Estimates, from a fitted model

# ML-estimated static dielectric constant; ML-estimated volume per atom [Å³]
AgB3O9Zn4 9.8 10.86
BiS2SeSm 49.7 25.7
Bi2CoS4 38.1 22.8
BaMgO7V2 10.2 13.94
O7Rb2SrTa2 35.3 15.13
HoKO2 12.2 15.94
MgNd2O6Sn 17.7 12.58
Ti0.0625Ge0.1875Zr0.25Hf0.25Sn0.25O2 22.2 11.28
Pt0.1Ni0.9O 12.4 9.33
GdO6TaZr 28.6 12.70
AlSe 8.4 24.3
Cu3Mo3O23Pb6V2 19.2 14.69
InO 10.8 17.51
Ba3La0.2Pr0.8Nb3O12 (R-3) 43.2 14.58
CdH6O6Sr2 11.3 10.51
ErGaO3 13.1 11.82